cubic SrO (100)/cubic GaAs (111)B heterostructure / ML-r2SCAN+rVV10 with HSE06 band edges / valence offset (film less substrate): -2.36 eV
cubic SrTiO3 (110)/zircon-type HfSiO4 (110) heterostructure / ML-r2SCAN+rVV10 with HSE06 band edges / valence offset (film less substrate): 0.64 eV
tetragonal PrOCl (001)/rhombohedral BaSiF6 (11-20) heterostructure / ML-r2SCAN+rVV10 with HSE06 band edges (remark: 4f levels left out) / valence offset (film less substrate): 2.78 eV
cubic RuS2 (100)/tetragonal BaZrN2 (001) heterostructure / ML-r2SCAN+rVV10 with HSE06 band edges / valence offset (film less substrate): -1.36 eV
Cmc21 Zn2PN3(100) on Fm-3m CaSe(100) / ML-r2SCAN+rVV10 with HSE06 band edges / valence offset (film less substrate): -0.60 eV
1:2 ordered perovskite Ba3MgNb2O9 (01-11)/cubic Ge (110) heterostructure, lattice match 2 / ML-r2SCAN+rVV10 with HSE06 band edges / valence offset (film less substrate): -3.39 eV
monoclinic Bi2O3 (11-1)/cubic BaTiO3 (110) heterostructure, lattice match 4 / ML-r2SCAN+rVV10 with HSE06 band edges / valence offset (film less substrate): 0.95 eV
rhombohedral RbSmO2 (10-11)/monoclinic Y2GeO5 (10-1) heterostructure / ML-r2SCAN+rVV10 with HSE06 band edges (remark: 4f levels left out) / valence offset (film less substrate): 1.13 eV
cubic AlAs (110)/hexagonal ZnO (11-20) heterostructure / ML-r2SCAN+rVV10 with HSE06 band edges / valence offset (film less substrate): 1.89 eV
orthorhombic PbO (100)/tetragonal Cu2ZnSiTe4 (001) heterostructure / ML-r2SCAN+rVV10 with HSE06 band edges / valence offset (film less substrate): -1.63 eV
rhombohedral Ga2O3 (01-12)/cubic InAs (111)A heterostructure / ML-r2SCAN+rVV10 with HSE06 band edges / valence offset (film less substrate): -3.40 eV
tetragonal KInTe2 (211)/tetragonal CdSnP2 (110) heterostructure / ML-r2SCAN+rVV10 with HSE06 band edges / valence offset (film less substrate): -0.24 eV
orthorhombic Ca2Ge (100)/hexagonal MoTe2 (0001) heterostructure, lattice match 2 / ML-r2SCAN+rVV10 with HSE06 band edges / valence offset (film less substrate): 1.02 eV
tetragonal CuAlSe2 (101)/cubic SrZrO3 (100) heterostructure / ML-r2SCAN+rVV10 with HSE06 band edges / valence offset (film less substrate): 2.00 eV
trigonal GaPO4 (0001)/InSe (0001) (P6_3/mmc) heterostructure / ML-r2SCAN+rVV10 with HSE06 band edges / valence offset (film less substrate): -2.40 eV
trigonal Ge2As2Te5 (0001)/cubic CaTiO3 (100) heterostructure / ML-r2SCAN+rVV10 with HSE06 band edges / valence offset (film less substrate): 1.63 eV